At the ML-HSE06 with spin–orbit coupling level, AlAs0.375P0.625/Al0.4375Ga0.5625As0.625P0.375 on InP(001) (remark: this method failed a lab check) shows a valence band offset Ev(AlAs0.375P0.625) − Ev(Al0.4375Ga0.5625As0.625P0.375) of -0.37 eV.